orthorhombic MgLa<sub>7</sub>Zn<sub>2</sub>Sn<sub>2</sub> (Cmmm, no. 65) by ML-r2SCAN -> imaginary part of the dielectric constant due to interband transitions at 5 eV 6.10
rhombohedral CrPd (R-3m, no. 166) by ML-r2SCAN -> imaginary part of the dielectric constant due to interband transitions at 5 eV 7.06
Bi6SnTe2Se3 (C2/m) by ML-r2SCAN+rVV10 -> imaginary part of the dielectric constant due to interband transitions at 5 eV 3.62
hexagonal Ba<sub>3</sub>LaSn<sub>6</sub>As<sub>2</sub>Pd<sub>8</sub> (P-62m, no. 189) by ML-r2SCAN -> imaginary part of the dielectric constant due to interband transitions at 5 eV 6.67
trigonal AlIn<sub>3</sub>Cu<sub>16</sub>P<sub>2</sub> (P-3m1, no. 164) by ML-r2SCAN -> imaginary part of the dielectric constant due to interband transitions at 5 eV 6.65
YNbCo2Ge2 (P4mm) by ML-r2SCAN -> imaginary part of the dielectric constant due to interband transitions at 5 eV 9.9
monoclinic Ca<sub>5</sub>Zn (Cm, no. 8) by ML-r2SCAN -> imaginary part of the dielectric constant due to interband transitions at 5 eV 2.77
cubic ScAg<sub>2</sub>Ga (F-43m, no. 216) by ML-r2SCAN -> imaginary part of the dielectric constant due to interband transitions at 5 eV 8.38
trigonal Ta<sub>2</sub>NbMoCN<sub>3</sub> (P3m1, no. 156) by ML-r2SCAN -> imaginary part of the dielectric constant due to interband transitions at 5 eV 10.7
triclinic YBPtAu3 (P-1) by ML-r2SCAN -> imaginary part of the dielectric constant due to interband transitions at 5 eV 7.03
monoclinic La<sub>2</sub>PtZnCu (P2<sub>1</sub>/m, no. 11) by ML-r2SCAN -> imaginary part of the dielectric constant due to interband transitions at 5 eV 6.84
tetragonal YRu<sub>2</sub>Cu<sub>2</sub>N (P4/mmm, no. 123) by ML-r2SCAN -> imaginary part of the dielectric constant due to interband transitions at 5 eV 6.83
Hf2Pd3Al2 (C2/m) by ML-r2SCAN -> imaginary part of the dielectric constant due to interband transitions at 5 eV 9.9
orthorhombic Ba<sub>7</sub>Al<sub>12</sub>In<sub>28</sub>Ni<sub>8</sub> (Cmcm, no. 63) by ML-r2SCAN+rVV10 -> imaginary part of the dielectric constant due to interband transitions at 5 eV 4.93
tetragonal SrIr<sub>4</sub>TlP<sub>2</sub> (P4/mmm, no. 123) by ML-r2SCAN -> imaginary part of the dielectric constant due to interband transitions at 5 eV 7.35
CaMg6In (Amm2) by ML-r2SCAN -> imaginary part of the dielectric constant due to interband transitions at 5 eV 1.36
monoclinic La<sub>6</sub>InAs<sub>2</sub>Te<sub>3</sub> (C2/m, no. 12) by ML-r2SCAN+rVV10 -> imaginary part of the dielectric constant due to interband transitions at 5 eV 8.6
rhombohedral Ca<sub>2</sub>Pd<sub>3</sub>Si (R-3m, no. 166) by ML-r2SCAN -> imaginary part of the dielectric constant due to interband transitions at 5 eV 5.61
trigonal EuV<sub>2</sub>SbS<sub>3</sub>O<sub>4</sub> (P3m1, no. 156) by ML-r2SCAN -> imaginary part of the dielectric constant due to interband transitions at 5 eV 4.71
orthorhombic TaNb<sub>14</sub>Pd (Cmmm, no. 65) by ML-r2SCAN -> imaginary part of the dielectric constant due to interband transitions at 5 eV 17.7
tetragonal Pd<sub>6</sub>PtAu (P4/mmm, no. 123) by ML-r2SCAN -> imaginary part of the dielectric constant due to interband transitions at 5 eV 4.72
rhombohedral N<sub>3</sub>NbLi<sub>8</sub> (R3m, no. 160) by ML-r2SCAN -> imaginary part of the dielectric constant due to interband transitions at 5 eV 2.52
HfRhIrIn (F-43m) by ML-r2SCAN -> imaginary part of the dielectric constant due to interband transitions at 5 eV 13.8
Pr2Cu3Ge5 (Ibam) by ML-r2SCAN -> imaginary part of the dielectric constant due to interband transitions at 5 eV 8.8